Surrogate-model predictions

Ge (Fd-3m), Ta substituting Ge and migrating via a Ge vacancy in charge state +1, diamond-cubic / ML-predicted r2SCAN / migration barrier 1.6 eV
SiC (P63mc), Li on the C site paired with a C vacancy with charge -1, 4H / ML-r2SCAN / rate-limiting migration barrier 4.2 eV
bulk 2H-WSe2, interstitially diffusing Pt, q = 0 / ML-estimated HSE06 / migration enthalpy 1.24 eV
In2O3 (Ia-3), Se(O) diffusing via V(O) in the +2 charge state, bixbyite / surrogate HSE06 / migration barrier 2.27 eV
Cu2O (Pn-3m), interstitially diffusing B in the +1 charge state, cuprite / ML-estimated HSE06 / migration barrier 0.99 eV
InP (F-43m), Se migration by the vacancy mechanism, zinc-blende, on P's site, paired with a vacancy of P, charge -2 / ML-r2SCAN / diffusion barrier 2.47 eV
Y3Al5O12 (Ia-3d), vacancy-mediated sulfur diffusion, garnet, on O's site, paired with a vacancy of O, charge 0 / ML-r2SCAN / energy barrier for diffusion (excluding formation) 3.65 eV
GaP (gallium phosphide), interstitial vanadium diffusion, net charge +4 / ML-r2SCAN / migration barrier 1.93 eV
rhombohedral LiTaO3, Ga on interstitial sites [+3] / ML-r2SCAN / migration barrier 1.94 eV
GaN, +3 state of Co_i, wurtzite / ML-predicted r2SCAN / migration energy 1.95 eV
HfSiO4 (I41/amd), Fe migration by the interstitial mechanism, zircon-type, charge +2 / estimated HSE06 / kinetic barrier to long-range diffusion 0.61 eV
CdTe (F-43m), Mo migration by the interstitial mechanism, zinc-blende, charge +2 / estimated r2SCAN / kinetic barrier to long-range diffusion 0.85 eV